Properties predicted by machine learning for possibly hypothetical materials (not simulated directly)

When rhombohedral K2Ge2H7 [R3, No. 146] is calculated with ML-r²SCAN, the energy of formation is -0.2 eV per atom.
We ran ML-r2SCAN+rVV10 with HSE06 band edges on the TaRu (110)/potassium niobate (010) contact (remark: this method failed a lab check) and found that its electron barrier is -0.2 eV.
When monoclinic Zn2Sn2SbP3 [C2, No. 5] is calculated with ML-r2SCAN and r2SCAN+rVV10, the static permittivity is 14.
When orthorhombic Sr-Rh-Zn-Ga compound Sr2RhZn3Ga4 [I212121, No. 24] is calculated with ML-r²SCAN, the predicted band gap is 0.0 eV.
We ran ML-HSE06 on substitutional silicon on the lanthanum site in monoclinic lanthanum scandium aluminum oxide (La2ScAlO6) [P21/c, No. 14] (remark: further charges may be stable) and found that its transition level above valence band (+1/0) is 4.4 eV.
We ran ML-r2SCAN+rVV10 on rhombohedral strontium bismuth tin selenide (SrBi2SnSe6) [R3, No. 146] (remark: without LO-TO splitting) and found that its top optical phonon is 203 cm⁻¹.
When Rb vacancy in Rb2Ag4Se3 [C2/m] is calculated with ML-r2SCAN with HSE06 band edges (remark: further charges may be stable), the transition level above valence band (0/-1) is 0.0 eV.
We ran ML-r²SCAN on CaAgF4 [P1] and found that its shear modulus is 28 GPa.
When rhombohedral As3Se4 [R-3m, No. 166] is calculated with ML-PBEsol, the resistivity at 300 K is 58 μΩ cm.
We ran an ML model of a dielectric-dependent hybrid + spin-orbit coupling on SrSn0.5Ti0.5O3/AgTaO3 on KTa0.25Nb0.75O3(001) (remark: this method failed a lab check) and found that its hole barrier from the first layer into the second is -0.9 eV.
We ran ML-r2SCAN with HSE06 band edges on a vanadium antisite on the lanthanum site in tetragonal lanthanum vanadium oxide (LaVO4) [I41/amd, No. 141] (in the growth limit that most favours this defect) (remark: further charges may be stable) and found that its formation energy with Fermi level in mid gap is 2.2 eV.
We ran ML-HSE06 on monoclinic AuSbTe (001) [C2/c, No. 15] (from the bulk band edges) and found that its ionization potential is 4.9 eV.
We ran ML-r2SCAN+rVV10 with HSE06 band edges on monolayer GeS on graphite (remark: this method failed a lab check) and found that its electron barrier is 1.5 eV.
When monoclinic titanium tin oxide (Ti2SnO5) [P21/c, No. 14] is calculated with ML-r2SCAN+rVV10, the shear modulus is 43 GPa.
When Ni(001) on NbO(110) (niobium monoxide structure) is calculated with ML-r2SCAN+rVV10 (remark: this method failed a lab check), the work of separation is 3.5 J/m².
We ran ML-r²SCAN on tetragonal Ca-Hf-Ir-Al compound CaHfIr2Al (114) [I-4m2, No. 119] and found that its surface energy is 1.6 J/m².
We ran ML-r²SCAN on cubic Y-Cr-Al compound YCr2Al20 [Fd-3m, No. 227] (remark: without LO-TO splitting) and found that its top optical phonon is 417 cm⁻¹.
We ran ML-r2SCAN+rVV10 on melt-quenched amorphous SnO2-WO3-MgO (molar ratio 52:28:20) (remark: a learned potential made the glass) and found that its formation energy is -2.1 eV/atom.
We ran ML-r2SCAN on a learned potential's paths on Zr migration by the vacancy mechanism in Zr7Mn [Im-3m] (path: the easiest) and found that its migration barrier is 0.4 eV.
We ran ML-r²SCAN on melt-quenched amorphous Sc0.49Si0.38Al0.13O1.21N0.32 (remark: a learned potential made the glass) and found that its formation energy is -2.9 eV/atom.
We ran ML-r2SCAN+D3 on melt-quenched amorphous Te76As17Si7 (remark: a learned potential made the glass) and found that its formation energy is 0.1 eV/atom.
We ran ML-HSE06 + spin-orbit coupling on AlAs0.5625P0.4375/Si0.75Ge0.25 on Si0.03Ge0.97(110) (remark: this method failed a lab check) and found that its hole barrier from the first layer into the second is -0.8 eV.
When orthorhombic BaLa3As3S [Cmcm, No. 63] is calculated with ML-HSE06, the electronic permittivity is 10.
We ran ML-r2SCAN+rVV10 with HSE06 band edges on a palladium (111)/carbon (001) (diamond type) stack and found that its electron barrier is 4.4 eV.
When amorphous In84Ba12Ga4 oxide is calculated with ML-r²SCAN (remark: a learned potential made the glass), the static dielectric constant is 15.
We ran ML-HSE06 on substitutional silicon on the gallium site in rhombohedral gallium aluminum antimonide (GaAlSb2) [R3m, No. 160] (remark: further charges may be stable) and found that its transition level above valence band (+1/0) is 1.1 eV.
When the (01-12) surface of rhombohedral Sr4In6O12(O2) [R3, No. 146] is calculated with ML-r²SCAN, the surface energy is 0.9 J/m².
We ran ML-r²SCAN on a neutral Pt vacancy in UPt3 [Pm-3m] (Pt-rich) and found that its defect formation energy is 1.6 eV.
When monoclinic BaEr2Si3O10 (001) [P21/m, No. 11] (from the bulk band edges) is calculated with ML-r²SCAN (remark: 4f levels left out), the ionization potential is 6.4 eV.
We ran ML-r2SCAN with HSE06's shift on amorphous Se73Pb27 oxide (remark: a learned potential made the glass; this method failed a lab check) and found that its predicted Tauc gap is 4.3 eV.
We ran ML-r²SCAN on amorphous As92La8 oxide (remark: a learned potential made the glass) and found that its formation energy is -1.9 eV/atom.
When monoclinic copper tantalum oxide (CuTa2O6) [P21/c, No. 14] is calculated with ML-r2SCAN+U+rVV10, the predicted band gap is 2.1 eV.